Approximate values: calculated results with some random noise added.

The table lists the approximate HSE06 hybrid DFT metastable (−/0) level's depth below the conduction band minimum for Sn on In's site next to a vacancy of Zn in InGaZnO4 (P2/m, an ordered alloy) (remark: Sn_In–v_Zn can rearrange into a lower defect) as about 1.65 eV.
The approximate HSE06 hybrid DFT data give the metastable (3−/2−) level's depth below the conduction band minimum for Ta on Zr's site next to a vacancy of O in monoclinic ZrO2 (P21/c) as 0.2 eV.
For reference, the approximate HSE06 hybrid DFT metastable (−/0) level's depth below the conduction band minimum for Ge on Si's site next to interstitial Li in α-quartz SiO2 (P3221) is 3.0 eV.
Checked the approximate HSE06 hybrid DFT metastable (+/2+) level's depth below the conduction band minimum for the ($\mathrm{Nb_{Sn}}$ + $\mathrm{V_{O}}$) complex in rutile tin dioxide and got 0.76 eV.
When Ta on Sn's site next to a vacancy of Sn in rutile SnO2 (P42/mnm) (remark: Ta_Sn–v_Sn can rearrange into a lower defect) is treated with approximate HSE06 hybrid DFT, the metastable (2−/−) level's depth below the conduction band minimum is about 1.4 eV.
Modelling the ($\mathrm{Ga_{Si}}$ + $\mathrm{P_{Si}}$) complex in α-quartz silica (P3$_2$21, #154) (remark: the host may rearrange around Ga_Si–P_Si(-2)) with approximate HSE06 hybrid DFT, one finds that the metastable (2−/−) level's depth below the conduction band minimum is about 1.81 eV.
This section concerns the ($\mathrm{S_{O}}$ + $\mathrm{Sr_{Hf}}$) complex in monoclinic hafnium oxide (P2$_1$/c, #14), whose metastable (2+/3+) level's depth below the conduction band minimum in approximate HSE06 hybrid DFT is about 4.6 eV.
Within the approximate HSE06 hybrid DFT approximation, the metastable (+/2+) level's depth below the conduction band minimum for the ($\mathrm{C_{Si}}$ + $\mathrm{V_{N}}$) complex in β-silicon nitride (P6$_3$/m, #176) (remark: C_Si–v_N can rearrange into a lower defect) takes the value 5.29 eV.
